README: all listed values are machine-learned estimates of what the stated method would give and should not be cited as calculations or measurements. Some random noise has been added.

Evaluating the binding energy (separated minus paired, all defects neutral) for the Te_O substitutional defect and the Au interstitial in adjacent positions in the Y2O3 lattice with surrogate HSE06 gives 1.26 eV.
The pairing energy (isolated neutral defects minus neutral pair, positive if bound) obtained with surrogate HSE06 for the first-neighbour pair formed by interstitial Ag and Cr occupying one Ti site in TiO2 (P42/mnm) is 2.44 eV.
With exchange and correlation described by surrogate HSE06, the binding energy (energy released when two neutral defects form a neutral pair) for interstitial O immediately neighbouring a single H atom replacing O in MgO is 4.6 eV.
If you need the binding energy (neutral pair relative to its separate neutral parts, positive if bound) for S at a site normally held by O next to a vacancy left by a missing Si atom in HfSiO4 (I41/amd), surrogate HSE06 gives 6.7 eV.
For the pair dissociation energy (energy needed to split the neutral pair into isolated neutral defects) of a complex of C at an interstitial site and Na at an interstitial site at nearest-neighbour separation in CeO2, surrogate HSE06 yields 2.2 eV.
For the 1NN complex of Te at a site normally held by O with Ca occupying one Sc site in bixbyite Sc2O3, the binding energy (energy released when two neutral defects form a neutral pair) expected from surrogate HSE06 is about 1.6 eV.
In surrogate HSE06, the binding energy (energy released when two neutral defects form a neutral pair) associated with polar orthorhombic HfO2 containing B substituting for Hf and a single Al atom replacing Hf as nearest neighbours is 1.01 eV.
The short answer is that the surrogate HSE06 pair binding energy for Zr substituting for Si adjacent to one Ca atom in place of a host Si atom in β-Si3N4 (remark: all defects neutral) is -0.1 eV.
[surrogate HSE06] The association energy (energy released on pairing, with all species neutral) for the La-on-B substitution next to interstitial Co in zinc-blende BAs is about 1.0 eV.
